{"compound": "glassy Sr0.38Si0.37La0.25O1.495", "method": "ML-HSE06", "remark": "a learned potential made the glass", "predicted gap with tail states [eV]": 5.3}
{"compound": "amorphous Ga13Te16As71", "method": "ML-r2SCAN+D3", "remark": "a learned potential made the glass", "predicted gap without tail states [eV]": 1.3}
{"compound": "glassy Si0.64Y0.2La0.16OxNy (N/(N+O) = 0.36)", "method": "ML-r²SCAN", "remark": "a learned potential made the glass", "predicted gap with tail states [eV]": 3.4}
{"compound": "glassy As8Se83Si9", "method": "ML-HSE06", "remark": "a learned potential made the glass", "predicted gap without tail states [eV]": 2.3}
{"compound": "glassy Sb31Se3Te66", "method": "ML-r2SCAN+D3", "remark": "a learned potential made the glass", "predicted gap without tail states [eV]": 0.9}
{"compound": "amorphous Ga32Se54Te14", "method": "ML-r2SCAN+D3", "remark": "a learned potential made the glass", "predicted gap without tail states [eV]": 1.5}
{"compound": "amorphous Ga20Si20Te56S4", "method": "ML-r2SCAN+D3", "remark": "a learned potential made the glass", "predicted gap without tail states [eV]": 1.4}
{"compound": "glassy Ge9S26Sb15Se2Te48", "method": "ML-r2SCAN+D3", "remark": "a learned potential made the glass", "predicted gap without tail states [eV]": 1.2}
{"compound": "glassy Al0.64Si0.21Y0.15O1.605", "method": "ML-HSE06", "remark": "a learned potential made the glass", "predicted gap with tail states [eV]": 5.5}
{"compound": "glassy Ga7Si13Te80", "method": "ML-HSE06", "remark": "a learned potential made the glass", "predicted gap without tail states [eV]": 1.4}
{"compound": "amorphous Si68Al28Ti4 oxide", "method": "ML-r²SCAN", "remark": "a learned potential made the glass", "predicted gap with tail states [eV]": 3.5}
{"compound": "glassy As20Sb24Se48Te8", "method": "ML-r2SCAN+D3", "remark": "a learned potential made the glass", "predicted gap without tail states [eV]": 1.4}
{"compound": "glassy Ga15Ge25Se52Te8", "method": "ML-HSE06", "remark": "a learned potential made the glass", "predicted gap without tail states [eV]": 2.0}
{"compound": "glassy As30Ge14S29Sb27", "method": "ML-r2SCAN+D3", "remark": "a learned potential made the glass", "predicted gap without tail states [eV]": 1.3}
{"compound": "amorphous Ge37Si11S37Se15", "method": "ML-HSE06", "remark": "a learned potential made the glass", "predicted gap without tail states [eV]": 2.2}
{"compound": "glassy As14Ge9Sb17Se44Te16", "method": "ML-r2SCAN+D3", "remark": "a learned potential made the glass", "predicted gap without tail states [eV]": 1.4}